trigonal Mn₂Sn [P3̄m1]; ML-DFT (r2SCAN); widest phonon gap 0 cm-1
orthorhombic K₂ZnCl₄ [Pnma]; ML-r²SCAN+rVV10; widest phonon gap 69 cm-1
Cs3In2As3 [C2/m]; ML-r²SCAN+rVV10; widest phonon gap 12 cm-1
orthorhombic Rb₂GeP₂ [Ibam]; ML-r²SCAN+rVV10; widest phonon gap 39 cm-1
hexagonal YNi₃B₂ [P6/mmm]; ML-DFT (r2SCAN); widest phonon gap 87 cm-1
Ni2MnBi [Fm-3m]; ML-DFT (r2SCAN); widest phonon gap 6 cm-1
monoclinic Bi₂SbTe₅ [C2/m]; ML-r²SCAN+rVV10; widest phonon gap 3 cm-1
orthorhombic Y₃OsI₇ [Cmcm]; ML-DFT (r2SCAN); widest phonon gap 13 cm-1